ML-r2SCAN gives Nb in Al at 550 K a free energy of segregation to grain boundaries of -0.38 eV. ML-r2SCAN gives Ni in Rh at 650 K a free energy of segregation to grain boundaries of -0.21 eV. ML-r2SCAN gives In in Al at 900 K a free energy of segregation to grain boundaries of -0.49 eV. ML-r2SCAN gives Ba in W at 700 K a free energy of segregation to grain boundaries of -3.07 eV. ML-r2SCAN predicts that S solute in Al at 450 K has a free energy of segregation to grain boundaries of -1.09 eV. ML-r2SCAN predicts that Br in Cu at 700 K has a free energy of segregation to grain boundaries of -1.12 eV. ML-r2SCAN predicts that N solute in Al at 900 K has a free energy of segregation to grain boundaries of -0.31 eV. ML-r2SCAN gives Ir solute in Ni at 700 K a free energy of segregation to grain boundaries of -0.21 eV.